The following values are all machine-learning estimates of the named functional's results, rather than calculations or measurements. Some random noise has been added.

For the S_Si substitutional defect immediately neighbouring the C interstitial in SiGe, ordered as zinc blende (the real alloy is random) (remark: all defects neutral), the binding energy expected from surrogate HSE06 is 1.7 eV.
[surrogate HSE06] The pair binding strength (energy by which the neutral pair lies below its separate neutral constituents) for Ge (Fd-3m) with Ag on a host lattice site sitting right next to N at a site normally held by Ge is 1.7 eV.
In surrogate HSE06, the binding energy (energy released when two neutral defects form a neutral pair) associated with the Cu interstitial as a nearest neighbour of Cl on the O sublattice in θ-Al2O3 is about -0.5 eV.
Here the energy of segregation (dopant at the optimal interface site minus dopant in the semiconductor) for substitutional S on the Si site at the Si(110) face beneath a layer of TaB2 (remark: an idealized interface) is given by surrogate r2SCAN as about -3.4 eV.
With exchange and correlation described by surrogate r2SCAN, the segregation energy (dopant energy at the best interface site minus that inside the semiconductor) for the EuSi2/Si(001) interface with one S atom in an interstitial position (remark: an idealized interface) is -4.8 eV.
This section concerns a complex of H substituting for S and one Zr atom in place of a host W atom at nearest-neighbour separation in bulk 2H-WS2, whose binding energy (separated minus paired, all defects neutral) in surrogate HSE06 is 0.8 eV.
In surrogate r2SCAN+rVV10, the interfacial work of separation (both surfaces relaxed, impurity retained by the one that binds it more strongly) associated with Rh(111) deposited over Ti at 10.2 atoms per nm² on rutile-type OsO2(101) (remark: this method has passed no lab check, and failed one on pairs that react) is 4.8 J/m².
Within the surrogate r2SCAN+rVV10 approximation, the relaxed adhesion energy (work per area to split the interface, minimized over which surface keeps the impurity) for Cd(0001) on FeSi-type CoSi(110) with 8.6e14 atoms/cm² of F between them (remark: this method has passed no lab check, and failed one on pairs that react) takes the value about 0.49 J/m².
The surrogate HSE06 capture energy (drop in energy on adding one neutral interstitial to the neutral cluster) for a cluster of one Bi substituted next to a vacancy in Ge with an extra O atom between lattice sites attached is 1.88 eV.
Method: surrogate r2SCAN; property: dopant segregation energy (best interface site relative to the semiconductor interior, negative if the interface is preferred); structure: one B atom in an interstitial position placed at the Ca (fcc)-on-Si(111) interface (remark: an idealized interface); value: about -3.68 eV.
In surrogate HSE06, the pair stabilization energy (energy saved by combining two neutral defects into a neutral complex) associated with the nearest-neighbour configuration of the Sc interstitial and B at a site normally held by Al in AlN is 2.1 eV.
The surrogate r2SCAN+rVV10 number for the relaxed film-substrate work of separation of the Bi(0001)/Ta2Si(101) (CuAl2 structure) stack with 11.4 atoms/nm² of B between the layers (remark: this method has passed no lab check, and failed one on pairs that react) is 0.7 J/m2.
Next is RuAl(110) on aluminium diboride-type YB2(10-11) with an amount of N equivalent to 0.69 ML between them (remark: this method has passed no lab check, and failed one on pairs that react), where surrogate r2SCAN+rVV10 puts the relaxed separation energy per unit area at 2.1 J/m².
According to surrogate r2SCAN+rVV10, the work of separation (relaxed, with the impurity staying on whichever surface gives the lower energy) for an interface holding an amount of O equivalent to 1.38 ML between Sn(100) and FeSi-type CoSi(110) (remark: this method has passed no lab check, and failed one on pairs that react) equals about 1.4 J/m².
Applied to the nearest-neighbour pair of the P-on-Ge substitution and one C atom in an interstitial position in SiGe, surrogate HSE06 gives the defect-pair binding energy (all species neutral, positive for attraction) as about 2.0 eV.
In surrogate r2SCAN+rVV10, the separation energy per unit area (after relaxation, impurity kept on the side that minimizes the energy) associated with the In(101)/rutile-type MgF2(110) boundary decorated with a sheet density of 6.1e14 Mg atoms per cm² (remark: this method failed a lab check: a work of adhesion's change between two substrates) is 0.5 J/m2.
In this work, the segregation energy for the Fe_i defect at the junction of C49-TiSi2 (C49) and Ge(111) (remark: an idealized interface) at the surrogate r2SCAN level is about -2.88 eV.
